Surrogate-model predictions

* F-43m InSb(110) on R-3m NaHoS2(10-14): estimated r²SCAN+rVV10 interfacial work of separation 0.4 J/m²
* Cmcm Zr3AlN(010) on Fm-3m Ca(111): estimated r²SCAN+rVV10 interfacial work of separation 1.99 J/m²
* C2/m CoGe(100) on Pbcn MgNb2O6(110): estimated r²SCAN+rVV10 (remark: this method failed a lab check: work of separation) interfacial work of separation 0.98 J/m²
* Ta (110) (Im-3m) with an Y4C5 (010) (Pbam) overlayer: estimated r²SCAN+rVV10 interfacial work of separation 3.84 J/m²
* GeTe (111) (Fm-3m) with a FeNi3 (111) (Pm-3m) overlayer: estimated r²SCAN+rVV10 (remark: this method failed a lab check: work of separation) interfacial work of separation 1.61 J/m²
* PbTiO3 (210) (P4mm) with a HoTe (100) (Fm-3m) overlayer: estimated r²SCAN+rVV10 (remark: this method failed a lab check: work of separation) interfacial work of separation 1.85 J/m²
* V2AlC (0001) (P63/mmc) with an Ir (111) (Fm-3m) overlayer: estimated r²SCAN+rVV10 interfacial work of separation 6.61 J/m²
* Fm-3m TbTe(100) on R3m NiS(10-11): estimated r²SCAN+rVV10 interfacial work of separation 1.56 J/m²
* ZnS (100) (F-43m) with a ScPt3 (100) (Pm-3m) overlayer: estimated r²SCAN+rVV10 (remark: this method failed a lab check: work of separation) interfacial work of separation 1.91 J/m²
* K (111) (Im-3m) with an YbIn (100) (Pm-3m) overlayer: estimated r²SCAN+rVV10 interfacial work of separation 0.98 J/m²
* RbLuS2 (10-14) (R-3m) with an Y2BiO2 (103) (I4/mmm) overlayer: estimated r²SCAN+rVV10 (remark: this method failed a lab check: work of separation) interfacial work of separation 1.16 J/m²
* LaOF (101) (P4/nmm) with a Nb (110) (Im-3m) overlayer: estimated r²SCAN+rVV10 (remark: this method failed a lab check: work of separation) interfacial work of separation 1.22 J/m²